| compound | symmetry | system | method | IP [eV] |
|---|---|---|---|---|
| rhombohedral ScPbF6 (0001) surface | R-3 | from the bulk band edges | ML-r²SCAN+U | 8.42 |
| MnZrO3 | R-3 | (0001) surface, from the bulk band edges | ML-hybrid DFT (HSE06) | 5.47 |
| orthorhombic CuBaF4 (100) surface | Cmc2_1 | from the bulk band edges | ML-r²SCAN+U | 5.64 |
| tetragonal NiO (nickelous oxide) | I4/mmm | (100) slab, from the bulk band edges | ML-hybrid DFT (HSE06) | 5.65 |
| K4Sr3F10 | Cmce | (111) surface, from the bulk band edges | ML-DFT (r2SCAN) | 6.95 |
| hexagonal Co2FeNa3O6 (10-10) surface | P6_3/mmc | from the bulk band edges | ML-hybrid DFT (HSE06) | 5.18 |
| tetragonal Ta2Sr3Si2N8 (101) surface | P4/nnc | from the bulk band edges | ML-DFT (r2SCAN) | 4.04 |
| rhombohedral NiZn4O6 (11-20) surface | R-3c | from the bulk band edges | ML-hybrid DFT (HSE06) | 6.73 |
| monoclinic Cu2P2O7 (copper(II) diphosphate) | P2_1/m | (001) slab, from the bulk band edges | ML-DFT (r2SCAN) | 7.40 |
| tetragonal ordered Ga0.5Al0.5P (112) surface | P-4m2 | from the bulk band edges | ML-DFT (r2SCAN) | 5.74 |
| triclinic MgC6H2La4Rb2·2H2O (100) surface | P-1 | from the bulk band edges | ML-r²SCAN+rVV10 | 3.05 |
| tetragonal BiBr5 (100) surface | I4/m | from the bulk band edges | ML-r²SCAN+rVV10 | 7.22 |
| AgScO2 | R-3m | (01-12) surface, from the bulk band edges | ML-DFT (r2SCAN) | 5.53 |
| orthorhombic Zn3Ba2Se5 (010) surface | Cmcm | from the bulk band edges | ML-DFT (r2SCAN) | 5.44 |
| hexagonal FeB3O6 (11-20) surface | P6_3/mmc | from the bulk band edges | ML-r²SCAN+U | 8.19 |
| orthorhombic RhFe2BO6 (011) surface | Pna2_1 | from the bulk band edges | ML-hybrid DFT (HSE06) | 7.11 |